Output of a DFT surrogate (not calculations)

Task: estimate the ML-r²SCAN+rVV10 result for PdSiO3 in C2/m.
Answer: Debye temperature from the mean phonon frequency 914 K

Task: estimate the ML-r²SCAN+rVV10 result for Ge2As4Se11 in No. 98.
Answer: Debye temperature from the mean phonon frequency 275 K